* RbHoS2(0001) (R-3m)/ScPtSb(110) (F-43m): ML-r²SCAN+rVV10 shortest distance across 3.5 Å
* YbSi2(11-20) (P6/mmm)/In(001) (I4/mmm): ML-r²SCAN+rVV10 shortest distance across 2.8 Å
* Ca2SiO4(010) (Pnma)/InN(10-10) (P63mc): ML-r²SCAN+rVV10 shortest distance across 2.1 Å
* Ni3Sn4(20-1) (C2/m)/Zn2SnO4(001) (Imma) [spinel (100)]: ML-r²SCAN+rVV10 shortest distance across 2.0 Å